Output of a DFT surrogate for possibly hypothetical materials:

Sc4Pd2Tc (001) surface (P4/mmm, #123)
functional: ML-r2SCAN meta-GGA
surface energy σ: 1.22 J/m²